# Output of a DFT surrogate for real and hypothetical materials

crystal	method	remark	result
cementite-type Cr$_3$C(001) on rhombohedral InSe(0001)	ML-r²SCAN+rVV10	this method failed a lab check	work per unit area to separate the interface into two free surfaces 2.1 J/m²
lanthanum silicon oxynitride glass (La$_{0.59}$Si$_{0.41}$O$_{0.981}$N$_{0.483}$)	an ML model of a learned potential	-	ρ 5.2 g/cm³